bilayer CoTe by ML-r2SCAN+rVV10 (remark: this method failed a lab check) -> work of separation 0.368 J/m²
bilayer W2SeS2 by ML-r2SCAN+rVV10 (remark: this method failed a lab check) -> work of separation 0.361 J/m²
bilayer TaPtSe5 by ML-r2SCAN+rVV10 (remark: this method failed a lab check) -> work of separation 0.352 J/m²
bilayer VBr2(H2O)2 by ML-r2SCAN+rVV10 (remark: this method failed a lab check) -> work of separation 0.395 J/m²